Task: estimate the ML-r²SCAN with HSE06 band edges result for a film of Ni2Ge on CdS(10-10) (remark: this method failed a lab check).
Answer: Ec − EF at the interface 0.3 eV

Q: What does ML-r²SCAN with HSE06 band edges give for a film of RhAs on BP(110) (remark: this method failed a lab check)?
A: The Ec − EF at the interface is 1.3 eV.

Task: estimate the ML-r²SCAN with HSE06 band edges result for a film of TaN on β-Ga2O3(001) (remark: this method failed a lab check).
Answer: Ec − EF at the interface 0.1 eV

Q: What does ML-r²SCAN with HSE06 band edges give for PtSi on 3C-SiC(001) (remark: this method failed a lab check)?
A: The Ec − EF at the interface is 0.6 eV.

Q: What does ML-r²SCAN with HSE06 band edges give for a film of Pt3Sn on InAs(100) (remark: this method failed a lab check)?
A: The Ec − EF at the interface is -0.3 eV.

Q: What does ML-r²SCAN with HSE06 band edges give for a film of ScIr on InGaAs2(110) (remark: this method failed a lab check)?
A: The Ec − EF at the interface is -0.3 eV.

Task: estimate the ML-r²SCAN with HSE06 band edges result for Nb2Se on Si(001), with segregated In (remark: this method failed a lab check).
Answer: Ec − EF at the interface 0.5 eV

Task: estimate the ML-r²SCAN with HSE06 band edges result for RuAl on 6H-SiC(000-1) (remark: this method failed a lab check).
Answer: Ec − EF at the interface 1.9 eV

Task: estimate the ML-r²SCAN with HSE06 band edges result for a film of TaRh3 on Ge(111) (remark: this method failed a lab check).
Answer: Ec − EF at the interface 0.7 eV

Task: estimate the ML-r²SCAN with HSE06 band edges result for a film of TaRu on α-Ga2O3(0001) (remark: this method failed a lab check).
Answer: Ec − EF at the interface 0.4 eV

Task: estimate the ML-r²SCAN with HSE06 band edges result for Yb3Si5 on AlN(10-10) (remark: this method failed a lab check).
Answer: Ec − EF at the interface 2.5 eV

Task: estimate the ML-r²SCAN with HSE06 band edges result for a film of MgAg on GaN(000-1) (remark: this method failed a lab check).
Answer: Ec − EF at the interface 0.8 eV